Estimates for ideal, clean interfaces

compound & functional & remark & work of separation [J/m²] \\
\hline
Pm$\bar{3}$n Nb$_3$Au (110) on P6$_3$/mmc Re (0001) & ML-r²SCAN+rVV10 & - & 5.12 \\
P21/c TaON(111) on I4/mmm Ba2ZrO4(001) & ML-r²SCAN+rVV10 & - & 0.63 \\
P4/mmm TiAlN$_2$ (001) [rock salt (100)] on Fm$\bar{3}$m NaBr (100) & ML-r²SCAN+rVV10 & this method failed a lab check: work of separation & 0.64 \\
Pbcn V$_2$C (110) on Fd$\bar{3}$m C (110) & ML-r²SCAN+rVV10 & this method failed a lab check: work of separation & 6 \\
Pm$\bar{3}$n Nb$_3$Ge (111) on Fm$\bar{3}$m Cu (100) & ML-r²SCAN+rVV10 & - & 3.22 \\
Fm-3m Ca(110) on Fd-3m MgAl2O4(110) & ML-r²SCAN+rVV10 & this method failed a lab check: work of separation & 1.63 \\
I4/mmm Y$_2$BiO$_2$ (001) on Fd$\bar{3}$m YIr$_2$ (110) & ML-r²SCAN+rVV10 & - & 2.86 \\
P63/mmc Cd(10-10) on P42/nmc HfO2(101) & ML-r²SCAN+rVV10 & this method failed a lab check: work of separation & 0.57 \\